{"formula": "Na2UO2(BO3)", "sg": "No. 63", "xc": "ML-r2SCAN+U", "speed of sound (longitudinal) [km/s]": 5.02}
{"formula": "Sc5S7", "sg": "P-1", "xc": "ML-r²SCAN", "speed of sound (longitudinal) [km/s]": 6.74}